Surrogate-model predictions

{"compound": "monoclinic HfO2", "system": "iron interstitial paired with the chromium interstitial (Fe_{i}–Cr_{i})", "method": "ML-predicted HSE06", "E_bind for Cr_{i}^{2+} + Fe_{i}^{+} ⇌ (Cr_{i}–Fe_{i})^{3+} (energy released on pairing) [eV]": -0.08}
{"compound": "monoclinic ZrO2", "space_group": "P21/c", "system": "nitrogen interstitial paired with a gallium atom occupying a zirconium lattice site (N_{i}–Ga_{Zr})", "method": "estimated HSE06", "E_bind for Ga_{Zr}^{+} + N_{i}^{3+} ⇌ (Ga_{Zr}–N_{i})^{4+} (energy released on pairing) [eV]": 1.73}